# Learned estimates of DFT results for materials that may not exist (not calculations)

When the Ge_Si defect in Sr3Si4 (space group P6_3/m, #176) (in the growth that favours it most) is calculated with ML-r2SCAN with HSE06 band edges (remark: further charges may be stable), the E_f(q = 0, EF = E_VBM) is -0.02 eV.

We ran ML-r2SCAN+rVV10 with HSE06 band edges on N on O's site in Ba3SrSi2O8 (space group P-1) (in the growth that favours it most) (remark: further charges may be stable) and found that its E_f(q = 0, EF = E_VBM) is 1.72 eV.